Estimates, from a fitted model

# ML-estimated phonon thermal conductivity [W/(m K)]; ML-estimated thermal conductivity λ [W/(m K)]; ML-estimated modulus of compression [GPa]; ML-estimated fusion temperature [K]; ML-estimated Debye temperature [K]
Bi2 Hf2 Yb1 is 3.8, 7.2, 74, 1766, 165
NdRhIn4.83Sn0.17 is 2.5, 41.8, 77, 1338, 246
O1 Te1 Ti1 is 5.0, 5.2, 38.5, 1436, 253
La0.94Sm0.06Sb2 is 1.3, 5.9, 56, 1511, 222
La0.4823Tb0.4277Fe4As11.97 (#204) is 3.0, 2.97, 120, 1369, 414
Ta0.7452Li0.0648CoSb is 2.7, 3.33, 150, 1607, 322
Ce0.91Fe3.6Sb11.97Ru0.4 is 1.4, 1.71, 90, 1203, 296
Cu2 O4 Sn1 Zn1 is 6.4, 4.70, 131, 1408, 365
Ca5 In2 Sb12 Zr10 is 3.0, 5.1, 75, 1823, 256
In1.88Bi0.0224Sb0.0896S3 is 1.2, 1.33, 48.9, 1217, 239
S8 Sm1 Y3 Zr1 is 1.5, 1.01, 79, 1801, 326
Cu0.01Bi1.9Sb0.1Te3 is 0.9, 1.21, 35.1, 852, 159
Ag1 Mg1 P1 (#62) is 1.7, 1.91, 76, 1362, 325
Ir1 O1 P1 Sm1 (#129) is 6.2, 7.3, 146, 1966, 303
As2 Na1 Nd1 is 1.9, 3.36, 49.8, 1415, 256
GeBi3Sb0.99In0.01Te7 is 0.55, 0.73, 37.4, 805, 159